Task: estimate the ML-r²SCAN+U result for RbCeBr$_{5}$ (space group C2/c).
Answer: formation energy -1.83 eV/atom

Task: estimate the ML-r2SCAN meta-GGA result for AgGe2Sb5S10 (space group C2/c).
Answer: formation energy -0.28 eV/atom